Estimated by a model fitted to DFT

estimated r2SCAN+rVV10 run on P-3m1 PtTe2(0001) on Pnma PtSi(100) finished: interface separation energy = 0.99 J/m^2
estimated r2SCAN+rVV10 run on P63/mmc Ho(0001) on I4/mcm Mo5Si3(110) finished: interface separation energy = 3.66 J/m^2
estimated r2SCAN+rVV10 run on P-3m1 MgI2(0001) on P42/mnm ZnF2(101) finished: interface separation energy = 0.26 J/m^2
estimated r2SCAN+rVV10 run on R-3m PtCoO2(01-12) on I4/mmm Sr2ZnN2(110) (remark: this method failed a lab check: work of separation) finished: interface separation energy = 1.52 J/m^2